To the reader: each result here is what a machine-learned model estimates the named functional would give, not a calculation or measurement. Some random noise has been added.

With exchange and correlation described by ML-predicted HSE06, the neutral complex binding energy for a defect pair in SiGe with As substituting for Si next to substitutional Ag on the Si site is about 1.0 eV.
Our ML-predicted HSE06 estimate of the defect binding energy (pair and separate parts all uncharged, positive means bound) for a complex of interstitial Li and one Br atom in place of a host Ge atom at nearest-neighbour separation in SiGe, ordered as zinc blende (the real alloy is random) is 1.0 eV.
In the case of the W_i defect bound to a vacancy whose nearest neighbours include one In in Ge (Fd-3m), the capture energy (drop in energy on adding one neutral interstitial to the neutral cluster) from ML-predicted HSE06 is about 2.33 eV.
We report the ML-predicted HSE06 defect-pair binding energy for silicon containing an interstitial Cr atom and interstitial Mo as nearest neighbours (remark: all defects neutral) as 1.31 eV.
Within ML-predicted HSE06, the pair binding strength (energy by which the neutral pair lies below its separate neutral constituents) for a complex of H at an interstitial site and a single Cu atom replacing Si at nearest-neighbour separation in SiGe (F-43m) comes to 1.7 eV.
Modelling germanium containing a single C interstitial attached to a cluster of one S substituted next to a vacancy with ML-predicted HSE06, one finds that the interstitial detachment energy (cost of moving the added interstitial far from the cluster, all species neutral) is 3.6 eV.
The entry for the nearest-neighbour configuration of La substituting for Ge and W on the Ge sublattice in Ge (Fd-3m) (remark: all defects neutral) records the ML-predicted HSE06 pair binding energy as about 1.7 eV.
